Q: What does ML-r²SCAN give for LaMg12 (I-4m2)?
A: The modulus of rigidity is 29.6 GPa.

Q: What does ML-r2SCAN+rVV10 give for the (103) face of Mg$_3$HgSe$_4$ (I-42m, no. 121)?
A: The surface energy γ is 0.65 J/m^2.

Q: What does ML-r²SCAN give for Sc$_2$Re$_2$B$_3$Pt$_4$ (Immm, no. 71)?
A: The ΔE$_f$ is -0.70 eV atom⁻¹.

Q: What does ML-HSE give for Ag$_2$NiO$_4$ (C2/c, no. 15)?
A: The high-frequency dielectric constant ε$_∞$ is 9.6.

Task: estimate the ML-r²SCAN result for Pt$_9$Mg$_2$Sn (P4/mmm, no. 123).
Answer: bulk modulus B 214 GPa

Q: What does ML-r²SCAN give for strontium gallate (I4mm, no. 107)?
A: The electronic part of the relative permittivity at the r²SCAN level is 3.18.

Q: What does ML-r²SCAN give for GdNbCu$_2$SeO$_4$ (P-1, no. 2)?
A: The m$_e$* is 1.19 mₑ.

Q: What does ML-r2SCAN+rVV10 give for ScIn$_2$Cu$_3$I$_3$Br$_6$Cl$_3$ (P1, no. 1)?
A: The m$_e$* is 1.08 mₑ.

Q: What does ML-r2SCAN+rVV10 give for Hf$_4$Ti$_2$Mn$_3$S$_{18}$ (P-31m, no. 162)?
A: The bulk modulus B is 35.7 GPa.

Task: estimate the ML-r2SCAN with HSE06 band edges result for PdTe$_2$ deposited on AlGaN$_2$(0001) (remark: this method failed a lab check).
Answer: Schottky barrier height for electrons 1.14 eV

Q: What does ML-r2SCAN+rVV10 with HSE06 band edges give for R-3c NdAlO3(10-14) on Cc Cu2SnS3(010) (remark: 4f levels left out)?
A: The valence band discontinuity ΔE$_v$ (positive if higher in NdAlO$_3$) is -3.30 eV.

Task: estimate the ML-r2SCAN with HSE06 band edges result for NbPtSi deposited on SiGe(110) (remark: this method failed a lab check).
Answer: Schottky barrier height for electrons 0.74 eV

Q: What does ML-r2SCAN+rVV10 with HSE06 band edges give for interstitial Cu in praseodymium oxybromide (P4/nmm, no. 129) (in the growth that favours it most) (remark: further charges may be stable)?
A: The formation energy with the Fermi level at midgap is 2.49 eV.

Q: What does ML-r2SCAN+rVV10 give for the (120) surface of Sr15Mg6Sb4As2S12 (P-1)?
A: The ionisation energy is 3.61 eV.

Task: estimate the ML-r2SCAN with hybrid band edges result for 4H-SiC covered by a-Sr$_2$Y$_2$O$_5$ (remark: a learned potential made the glass; this method failed a lab check).
Answer: conduction band offset (CBO, Sr$_2$Y$_2$O$_5$ relative to 4H-SiC) -0.39 eV

Q: What does ML-r2SCAN+U give for TlCeNi2F8 (I422)?
A: The hole effective mass m$_h$* is 48 mₑ.

Task: estimate the ML-r²SCAN result for Na$_2$MgZnP$_2$ (Amm2, no. 38) (at 300 K).
Answer: isotope-pure lattice thermal conductivity (LTC) 2.26 W/(m K)

Task: estimate the ML-r²SCAN result for LaIr5 on ZnO(000-1).
Answer: specific interfacial energy -1.56 J/m^2

Task: estimate the ML-r²SCAN result for a-Mg$_{41.5}$Sc$_{6.8}$O$_{51.7}$ (remark: a learned potential made the glass).
Answer: static dielectric constant 11.5

Q: What does ML-r²SCAN give for Er5Si3 on Si(110)?
A: The specific interfacial energy is 0.62 J/m^2.

Q: What does ML-r²SCAN give for the (101) face of Al$_5$Pd$_2$Rh$_4$ (Imm2, no. 44)?
A: The surface energy γ is 1.85 J/m^2.

Q: What does ML-r²SCAN give for Ba$_8$GaAl$_2$ (Immm, no. 71)?
A: The plasma frequency is 1.38 eV.

Q: What does ML-r²SCAN give for the (151) face of FePt$_4$S$_5$ (Cccm, no. 66)?
A: The surface energy γ is 0.93 J/m^2.

Q: What does ML-r2SCAN+rVV10 give for YTaF8 (P21/c)?
A: The m$_e$* is 13.5 mₑ.